| Formula | Space group | Functional | Specific surface energy [J m⁻²] |
|---|---|---|---|
| intermetallic Sc3ZnIn2(103) | P4/mmm | ML-r²SCAN | 1.22 |